Surrogate-model predictions

F-43m ZnTe(111)B on P63/mmc SrIn2P2(0001)
functional: estimated r2SCAN+rVV10
work of separation (WoS): 1 J m⁻²

Fm-3m Co2MnSi(110) on Cc Cu2SiSe3(010)
functional: estimated r2SCAN+rVV10
remark: this method failed a lab check: work of separation
work of separation (WoS): 1.9 J m⁻²

Sr2NI(10-14) on top of Sr2PdO3(001)
functional: estimated r2SCAN+rVV10
work of separation (WoS): 0.9 J m⁻²

In(101)/V2C(110) (ζ-Fe2N type) interface
functional: estimated r2SCAN+rVV10
remark: this method has passed no lab check, and failed one on pairs that react
interfacial cleavage energy: 2.6 J m⁻²

Al(110) on top of KN3(001)
functional: estimated r2SCAN+rVV10
remark: this method failed a lab check: work of separation
work of separation (WoS): 0.3 J m⁻²

P4/mmm NbRu(101) on Pbca ZnAs(010)
functional: estimated r2SCAN+rVV10
remark: this method failed a lab check: work of separation
work of separation (WoS): 2.7 J m⁻²

rhombohedral LaAlO3(01-12) on top of BiO2(100)
functional: estimated r2SCAN+rVV10
work of separation (WoS): 2.5 J m⁻²

Tm(0001) on top of Ag3Sn(001)
functional: estimated r2SCAN+rVV10
work of separation (WoS): 2.7 J m⁻²

Mg2Si(111) on top of Cs2S3(110)
functional: estimated r2SCAN+rVV10
work of separation (WoS): 0.3 J m⁻²

PtSe2(0001) on top of SiC(111)B (F-43m)
functional: estimated r2SCAN+rVV10
remark: this method failed a lab check: work of separation
work of separation (WoS): 0.8 J m⁻²

V(110)/W-terminated W2B(001) (CuAl2 type) interface
functional: estimated r2SCAN+rVV10
remark: this method has passed no lab check, and failed one on pairs that react
interfacial cleavage energy: 6.1 J m⁻²

Cmcm VB(010) on P4/nmm InBi(001)
functional: estimated r2SCAN+rVV10
work of separation (WoS): 2.5 J m⁻²

InSb(100) on top of K2PtCl6(100)
functional: estimated r2SCAN+rVV10
work of separation (WoS): 0.4 J m⁻²

MnAs(10-11) on top of La2O2S(0001)
functional: estimated r2SCAN+rVV10
remark: this method failed a lab check: work of separation
work of separation (WoS): 1 J m⁻²

TaN(10-10) (P-62m) on top of AlAsO4(0001)
functional: estimated r2SCAN+rVV10
remark: this method failed a lab check: work of separation
work of separation (WoS): 3.3 J m⁻²

I-42m NiSi3P4(101) on F-43m ZnS(110)
functional: estimated r2SCAN+rVV10
work of separation (WoS): 1.2 J m⁻²

Hf(0001) on top of MnPt(001)
functional: estimated r2SCAN+rVV10
work of separation (WoS): 4.4 J m⁻²

P6/mmm NbAu2(11-20) on P63/mmc Lu(10-11)
functional: estimated r2SCAN+rVV10
work of separation (WoS): 3.8 J m⁻²

Co2MnAl(100) on top of Pt(100)
functional: estimated r2SCAN+rVV10
work of separation (WoS): 6 J m⁻²

TaGe2(0001) on top of SrF2(111)
functional: estimated r2SCAN+rVV10
remark: this method failed a lab check: work of separation
work of separation (WoS): 0.8 J m⁻²

Tm(0001) on top of Pt2Si(112)
functional: estimated r2SCAN+rVV10
work of separation (WoS): 4.4 J m⁻²

Pd5B2(201) on top of Nb(100)
functional: estimated r2SCAN+rVV10
work of separation (WoS): 4.1 J m⁻²

YbHg(110) on top of AlN(11-20)
functional: estimated r2SCAN+rVV10
remark: this method failed a lab check: work of separation
work of separation (WoS): 1.4 J m⁻²

Pnma CoB(001) on Fddd Ag2SO4(001)
functional: estimated r2SCAN+rVV10
remark: this method failed a lab check: work of separation
work of separation (WoS): 2 J m⁻²